A fitted model's guesses for known or invented materials (not calculations):

ML-DFT (PBEsol) gives ordered Ba0.2Ca0.8Ag(10-14) surface [#166] a surface energy of 0.61 J/m². ML-r2SCAN meta-GGA gives MnRh5Ga4(0001) surface [#166] a surface energy of 1.86 J/m².